Ga3AsS3 (Pmm2) by ML-r2SCAN => mean lattice thermal conductivity with one isotope of each element at 300 K by the Boltzmann equation in r2SCAN 12.2 W/(m K)
amorphous As44Zr26Ga13Ta17 by ML-r²SCAN with HSE06's shift (remark: a learned potential made the glass; this method failed a lab check) => predicted Tauc gap 2.32 eV
Zn5O4F2 (Pmn21), F on Zn's site by ML-r²SCAN with HSE06 band edges (remark: further charges may be stable) => transition level above valence band (+1/0) 0.77 eV
GeSi₃Sn₂ (P2₁2₁2) by ML-HSE06 => predicted band gap 0.74 eV
interface between a-Ti₀.₆Sc₀.₄O₁.₈ and germanium by ML-r²SCAN with hybrid band edges (remark: a learned potential made the glass; this method failed a lab check) => electron barrier 1.50 eV
amorphous Si73Pt19Ti8 oxide by ML-r2SCAN (remark: a learned potential made the glass) => predicted gap with tail states 3.40 eV
amorphous Ga₀.₁₁Si₀.₁₅As₀.₂₅Se₀.₄₉ by an ML model of a learned potential => density 3.95 g/cm³
CrGaS₃ (Pnma) by ML-r2SCAN => formation energy -0.94 eV per atom
Os2Si3 (Pbcn), interstitial H by ML-HSE06 (remark: further charges may be stable) => transition level above valence band (+1/0) 1.47 eV
C5H6N2 (P212121) by ML-r²SCAN+rVV10 => predicted band gap 3.72 eV
La₂OTe₂ (R3̄m), temperature: 300 by ML-r²SCAN+rVV10 => mean lattice thermal conductivity with one isotope of each element at 300 K by the Boltzmann equation in r2SCAN 3.5 W/(m K)
B₂Ga₂KNaO₇ (P3̄1c) by ML-r2SCAN => predicted band gap 4.45 eV
CsNaTe (P4/nmm), Br on Te's site by ML-DD-RSH-CAM (remark: further charges may be stable) => transition level above valence band (+1/0) 3.57 eV
CaZr4P5 (Immm) by ML-r²SCAN+rVV10 => plasma frequency 4.38 eV
C₁₀H₁₆Cl₂N₄ (P3̄1m) by ML-r²SCAN+rVV10 => shear modulus 6.5 GPa
In₃Rh₂Te (Fmm2) by ML-r2SCAN => shear modulus 39.6 GPa
Nb (Im-3m), dilute Sn solute by ML-r2SCAN => heat of solution from its element -0.80 eV
Be₇Cr₂Mg₃Ru₂Ti₃ (P6̄2m) by ML-r2SCAN => predicted band gap 0.00 eV
AgCu2F8 (P21/c) by ML-r2SCAN => hole mass 9.7 m_e
vanadium(II) bromide (Pn3̄m) by ML-r²SCAN+U and HSE06 => static dielectric constant 4.91
magnesium selenide (100) (Fm3̄m)/silicon(100) (Fd3̄m) junction, fit 2 by ML-r²SCAN+rVV10 with HSE06 band edges => valence offset (film less substrate) -1.59 eV
gallium antimonide/In₀.₃₇₅Al₀.₃₇₅Ga₀.₂₅P heterostructure on AlAs₀.₈₁₂₅Sb₀.₁₈₇₅(001) by ML-HSE06 with spin–orbit coupling (remark: this method failed a lab check) => hole barrier from the first layer into the second 1.52 eV
copper tantalum sulfide (110) (P4̄3m)/aluminum carbide (0001) (R3̄m) junction, fit 2 by ML-r²SCAN+rVV10 with HSE06 band edges => valence offset (film less substrate) -0.56 eV
Fm-3m PbS(100) on Fm-3m ZrO2(111), fit 2 by ML-r²SCAN+rVV10 with HSE06 band edges => valence offset (film less substrate) 2.99 eV